## Ga3AcAl4O12 (space group R-3c)
ML-hybrid DFT (HSE06) results
heat of formation: -2.78 eV per atom

## BaNaPO4 (10-11) surface (space group P3m1)
ML-DFT (r2SCAN) results
surface formation energy: 0.59 J m⁻²

## Mo16In15TlO48 (221) surface (space group Cm)
ML-r2SCAN+U results
surface formation energy: 1.24 J m⁻²

## TlCs4I5 (space group R-3m)
ML-r2SCAN+rVV10 results
compression modulus: 12.4 GPa

## La5Ca3 (space group P4/nmm)
ML-DFT (r2SCAN) results
plasma frequency: 2.13 eV

## amorphous Ta0.39Y0.25Al0.2Ba0.16Ox
ML-r2SCAN+rVV10 results
remark: a learned potential made the glass
elastic modulus: 88 GPa

## Al3Sr in contact with SiO2
ML-DFT (r2SCAN) results
remark: a learned potential made the glass
work of separation with slabs frozen at the interface geometry: 1.61 J m⁻²

## Cd2Nb4C (110) surface (space group Fd-3m)
ML-r2SCAN+rVV10 results
vacuum work function: 4.07 eV

## ordered CuHf0.2Ti0.8O3 (space group Cmm2), V_O^0 center, O-rich conditions
ML-r2SCAN+U results
E_form: 2.43 eV

## RhTe on Si(111)
ML-DFT (r2SCAN) results
γ_int: -0.70 J m⁻²

## AgLaTe2 (space group P2/m)
ML-DFT (r2SCAN) results
clamped-ion dielectric permittivity ε(∞): 8.9

## interface of CdTe with Mg0.8125Zn0.1875Te, pseudomorphic on InAs(001)
ML-HSE06+SOC results
remark: this method failed a lab check
CBO (Zn0.1875Mg0.8125Te − CdTe): 0.85 eV